These calculated values have been blurred a little, so none is exact

zinc-blende GaAs, nearest-neighbour pair of a single Mg atom replacing Ga and the V_Ga defect; approximate HSE06 (remark: Mg_Ga–v_Ga(0) can rearrange into a lower defect; the host may rearrange around Mg_Ga–v_Ga(0); Mg_Ga–v_Ga can rearrange into a lower defect); 0/-2 level below the conduction band minimum: 0.87 eV
ZrN, W_Zr bound to a nearest-neighbour Zr vacancy, rock-salt; approximate r2SCAN (remark: The lowest form has the vacancy as far from the guest as the definition allows, so they may repel, and be kept together only by the definition); migration barrier (in all three dimensions): 3.6 eV
diamond cubic Si in Fd-3m, vanadium interstitial; approximate hybrid DFT (HSE06); double donor level (2+/+) below Ec: 0.63 eV
α-Al2O3, 1NN complex of Ge on the Al sublattice with Mg on the Al sublattice; approximate HSE06; binding energy (attraction positive) for Ge_Al(+1) + Mg_Al(-1) → Ge_Al–Mg_Al(0): 0.36 eV
BN, As interstitial [+5], zinc-blende; approximate r2SCAN (remark: In r2SCAN a form with the displaced host atom further from the guest, or the host further rearranged, lies up to 1.0 eV below the lowest compact form); migration barrier (in all three dimensions): 7.33 eV
wurtzite AlN in P63mc, S on N's site next to Ti on Al's site; approximate HSE06; equilibrium binding energy at mid-gap: -0.37 eV
Nb, Ga on Nb moving with a neighbouring V_Nb, bcc; approximate r2SCAN; rate-limiting migration barrier (in all three dimensions): 0.67 eV
monoclinic ZrO2, yttrium at a zirconium site next to a vacant oxygen site; approximate HSE06; thermodynamic charge transition level (0/-1) from the valence band: 4.34 eV
monoclinic HfO2, S_O-Sn_Hf pair; approximate HSE06 (remark: the host may rearrange around S_O–Sn_Hf(+6); S_O–Sn_Hf(+6) may not be converged; a level of S_O–Sn_Hf may be missing); +6/+4 thermodynamic level (from VBM): 0.59 eV
β-Ga2O3, C at a site normally held by O adjacent to Ge on the Ga sublattice; approximate HSE06 (remark: C_O–Ge_Ga(+5) may not be converged; the host may rearrange around C_O–Ge_Ga(+5)); thermodynamic +5/+1 level above the valence band: 1.25 eV
fluorite CaF2, extra H atom between lattice sites next to the H interstitial; approximate HSE06; ε(+2/0) referenced to the valence band edge: 4.58 eV
zinc-blende BAs, nearest-neighbour configuration of Si at a site normally held by As and the As vacancy; approximate HSE06 (remark: Si_As–v_As(-1) can rearrange into a lower defect; v_As(0) can rearrange into a lower defect); pair binding energy (Si_As(-1) + v_As(0) → Si_As–v_As(-1)): -0.12 eV
InGaAs2, vacancy-mediated N_As (V_As partner) with charge +1, ordered zinc-blende; approximate r2SCAN; migration energy (along [1 0 0]): 2.31 eV
quartz-type GeO2, diffusing C interstitials carrying total charge 0; approximate r2SCAN; diffusion barrier (along [0 0 1]): 2.92 eV
rutile SnO2, interstitial vanadium diffusion, charge state +4, unpaired electrons: 1; approximate r2SCAN; Em along [0 0 1]: 0.6 eV
alpha-quartz SiO2 in P3221, nearest-neighbor pair of a copper atom at an interstitial site and germanium substituting for silicon; approximate HSE06; energy released by the reaction Ge_Si(0) + Cu_i(+1) → Ge_Si–Cu_i(+1): 0.13 eV